Task: estimate the ML-r2SCAN+rVV10 result for Tl4Ti2Te5Se (P2_1).
Answer: G-modulus 7.9 GPa

Task: estimate the ML-r2SCAN+rVV10 result for potassium hexaiodotellurate(IV) (K2TeI6) (R-3).
Answer: average electron effective mass 1.01 m0

Task: estimate the ML-r²SCAN result for Ti3Sn on amorphous ZrO2 (remark: a learned potential made the glass; this method failed a lab check).
Answer: effective work function of the metal on the dielectric 3.79 eV

Q: What does ML-r2SCAN+rVV10 give for rutile-structured GeO2(110) with an Au(111) overlayer (remark: this method failed a lab check)?
A: The W_sep is 0.73 J/m^2.

Q: What does ML-r2SCAN+rVV10 give for the (102) surface of Fr5InTe4 (Pbca)?
A: The ionization potential is 3.21 eV.

Task: estimate the ML-r2SCAN+rVV10 result for SnO2-HfO2 glass (33 mol% HfO2, balance SnO2) (remark: a learned potential made the glass).
Answer: density 7.48 g/cm³

Task: estimate the ML-r²SCAN result for Y3RhV2 (P4/mmm).
Answer: ΔE_f -0.20 eV per atom

Q: What does an ML model of a dielectric-dependent hybrid+SOC give for the β-AlxIn1−xGaO3 (x = 0.5)/β-(AlxIn1−x)2O3 (x = 0.75) heterojunction, coherently strained to (010)-oriented β-Al0.75Ga1.25O3 (remark: this method failed a lab check)?
A: The conduction band offset of the second layer with respect to the first layer is 0.97 eV.

Task: estimate the ML-r2SCAN+rVV10 result for Se37W32As31 glass (remark: a learned potential made the glass).
Answer: Young modulus 51.4 GPa

Q: What does ML-r²SCAN give for Mg6RhIn (R-3m)?
A: The B_0 is 54 GPa.

Task: estimate the ML-r2SCAN+rVV10 result for DyIn2NpTe4 (P2/m).
Answer: B_0 35.0 GPa

Q: What does ML-r2SCAN+rVV10 give for Y4P2Se (P2)?
A: The estimated band gap E_g is 0.00 eV.

Q: What does ML-r2SCAN with HSE06's shift give for Si0.81Ge0.19O2 glass (remark: a learned potential made the glass; this method failed a lab check)?
A: The estimated Tauc gap is 6.22 eV.

Task: estimate the ML-r2SCAN with hybrid band edges result for a-Zn0.9Ga0.1O1.05/GaN (remark: a learned potential made the glass; this method failed a lab check).
Answer: conduction band offset of the insulator with respect to the semiconductor -0.58 eV

Task: estimate the ML-r2SCAN with HSE06 band edges result for tungsten on the niobium site in lanthanum orthoniobate (LaNbO4) (P2/c) (remark: further charges may be stable).
Answer: transition level ε(0/+1) measured from the VBM 3.95 eV

Task: estimate the ML-HSE result for the (10-1) LiTe2SbO8 surface (C2/c) (from the bulk band edges).
Answer: ionization potential 7.96 eV

Task: estimate the ML-HSE result for a silicon monovacancy in ordered Sn0.875Si0.125S2 (P312) (remark: further charges may be stable).
Answer: transition level ε(0/+1) measured from the VBM 0.95 eV

Task: estimate the ML-r²SCAN result for CaPr2Nb2WO12 (P2_1/c).
Answer: G-modulus 55 GPa

Q: What does ML-HSE give for SrCa2Hf2ZrF18 (P21)?
A: The estimated band gap E_g is 8.74 eV.

Task: estimate the ML-r2SCAN with HSE06 band edges result for fluorine on the oxygen site in yttrium calcium oxoborate (Ca4YO(BO3)3) (Cm) (remark: further charges may be stable).
Answer: transition level ε(0/+1) measured from the VBM 5.39 eV

Task: estimate the ML-r²SCAN result for Heusler Cu2MnSn.
Answer: G-modulus 27.6 GPa

Q: What does ML-r2SCAN+rVV10 give for C7H12INO (P2_1) (remark: without LO-TO splitting)?
A: The maximum zone-center phonon frequency (no LO-TO splitting) is 3299 1/cm.

Task: estimate the ML-RPBE result for the (111) Gd3TlC surface (Pm-3m).
Answer: RPBE-calculated oxygen adsorption energy ΔE_O* -2.71 eV

Q: What does ML-r2SCAN+rVV10 give for LiInGe2O6 (C2/c)?
A: The G-modulus is 49 GPa.

Q: What does ML-HSE give for Y6TlBi3S (Amm2)?
A: The estimated band gap E_g is 0.00 eV.

Task: estimate the ML-r²SCAN result for LuTiSi (P4/nmm).
Answer: B_0 100 GPa

Q: What does ML-r²SCAN give for N/Al site exchange in NaAl7O2N6 (P2/m) (charge: 0)?
A: The formation energy of a close antisite pair is 10.67 eV.

Task: estimate the ML-r²SCAN result for the (110) MnPtRhSn surface (F-43m).
Answer: work function φ 4.60 eV

Task: estimate the ML-r2SCAN+rVV10 result for C4H14I4PdN2 (P2_1/c).
Answer: average electron effective mass 0.95 m0

Task: estimate the ML-r2SCAN+rVV10 result for Cs2Mg3SnAs4 (C222).
Answer: average electron effective mass 0.34 m0

Q: What does ML-r2SCAN+rVV10 give for I41/amd Mo2N(101) on P42/nmc ZrO2(101) (remark: this method failed a lab check)?
A: The W_sep is 2.29 J/m^2.

Task: estimate the ML-r²SCAN result for Ta2O5-HfO2-MgO glass (26.2 mol% MgO and 25 mol% Ta2O5, balance HfO2) (remark: a learned potential made the glass).
Answer: total dielectric constant (electronic + ionic) 17.7